## WNi2Pt2 in C2/m
ML-r²SCAN results
predicted band gap: 0.00 eV

## CaInF5 in Immm
ML-r²SCAN results
predicted band gap: 5.93 eV

## LaNbO4 in R-3m
ML-r²SCAN results
predicted band gap: 4.41 eV

## Mg3Ir4Hg in Im-3m
ML-r²SCAN results
predicted band gap: 0.00 eV

## Y3Cu3Al in Cmcm
ML-r²SCAN results
predicted band gap: 0.00 eV

## Hf7Zn7Mo3N11 in Pmn21
ML-LDA results
predicted band gap: 0.00 eV

## NdZrO2N in P-3m1
ML-r²SCAN+rVV10 results
remark: 4f levels left out
predicted band gap: 2.43 eV

## La2TiSi3 in P6/mmm
ML-r²SCAN results
predicted band gap: 0.00 eV